ML-r²SCAN predicts that the AlGaAs2(110)–Hf interface has an interface energy per unit area of -0.32 J m-2.
ML-r²SCAN gives the InAlAs2(110)–ScPt interface an interface energy per unit area of 0.33 J m-2.